Rough figures, taken from calculations and perturbed at random

zinc-blende Si0.5Ge0.5, P-C pair (P_Ge–C_Si), ordered alloy
functional: approximate DFT-HSE06
remark: C_Si–P_Ge(0) can rearrange into a lower defect; C_Si–P_Ge(-1) can rearrange into a lower defect
transition level above valence band (0/-1): 1.18 eV